Output of a DFT surrogate for materials that may not exist.

When silicon in nickel at 500 K is calculated with ML-r²SCAN, the free energy of grain boundary segregation is -0.41 eV.
When rhodium in copper at 500 K is calculated with ML-r²SCAN, the free energy of grain boundary segregation is -0.13 eV.
We ran ML-r²SCAN on O in Ni at 750 K and found that its free energy of grain boundary segregation is -1.29 eV.
We ran ML-r²SCAN on potassium in molybdenum at 800 K and found that its free energy of grain boundary segregation is -2.25 eV.
When iron in cobalt at 550 K is calculated with ML-r²SCAN, the free energy of grain boundary segregation is -0.15 eV.
When rhenium in copper at 750 K is calculated with ML-r²SCAN, the free energy of grain boundary segregation is -0.26 eV.
When tantalum in palladium at 550 K is calculated with ML-r²SCAN, the free energy of grain boundary segregation is -0.05 eV.
When Zn in Pt at 800 K is calculated with ML-r²SCAN, the free energy of grain boundary segregation is 0.02 eV.
We ran ML-r²SCAN on La in Pt at 850 K and found that its free energy of grain boundary segregation is -1.36 eV.
When sulfur in iridium at 500 K is calculated with ML-r²SCAN, the free energy of grain boundary segregation is -1.90 eV.
We ran ML-r²SCAN on yttrium in cobalt at 800 K and found that its free energy of grain boundary segregation is -1.49 eV.
We ran ML-r²SCAN on sulfur in aluminum at 450 K and found that its free energy of grain boundary segregation is -1.09 eV.
When molybdenum in titanium at 700 K is calculated with ML-r²SCAN, the free energy of grain boundary segregation is -0.41 eV.
We ran ML-r²SCAN on Pd in hcp Co at 550 K and found that its free energy of grain boundary segregation is -0.26 eV.
We ran ML-r²SCAN on hydrogen in gold at 700 K and found that its free energy of grain boundary segregation is -0.13 eV.
We ran ML-r²SCAN on calcium in nickel at 500 K and found that its free energy of grain boundary segregation is -1.63 eV.
When yttrium in molybdenum at 700 K is calculated with ML-r²SCAN, the free energy of grain boundary segregation is -1.43 eV.
When La in Rh at 450 K is calculated with ML-r²SCAN, the free energy of grain boundary segregation is -1.81 eV.
We ran ML-r²SCAN on Tl in Cu at 750 K and found that its free energy of grain boundary segregation is -0.73 eV.
When potassium in nickel at 800 K is calculated with ML-r²SCAN, the free energy of grain boundary segregation is -1.98 eV.
When iron in aluminum at 450 K is calculated with ML-r²SCAN, the free energy of grain boundary segregation is -0.36 eV.
When Ca in Ni at 600 K is calculated with ML-r²SCAN, the free energy of grain boundary segregation is -1.62 eV.
We ran ML-r²SCAN on boron in nickel at 800 K and found that its free energy of grain boundary segregation is -1.59 eV.
When cadmium in nickel at 800 K is calculated with ML-r²SCAN, the free energy of grain boundary segregation is -0.72 eV.
We ran ML-r²SCAN on gold in copper at 850 K and found that its free energy of grain boundary segregation is -0.32 eV.
When germanium in palladium at 900 K is calculated with ML-r²SCAN, the free energy of grain boundary segregation is -0.58 eV.
When Hf solute in hcp Co at 850 K is calculated with ML-r²SCAN, the free energy of grain boundary segregation is -0.66 eV.
We ran ML-r²SCAN on phosphorus in aluminum at 500 K and found that its free energy of grain boundary segregation is -0.60 eV.
We ran ML-r²SCAN on Zn solute in hcp Co at 600 K and found that its free energy of grain boundary segregation is -0.13 eV.
When nitrogen in aluminum at 550 K is calculated with ML-r²SCAN, the free energy of grain boundary segregation is -0.36 eV.
We ran ML-r²SCAN on bismuth in titanium at 600 K and found that its free energy of grain boundary segregation is -0.38 eV.
When boron in cobalt at 550 K is calculated with ML-r²SCAN, the free energy of grain boundary segregation is -1.47 eV.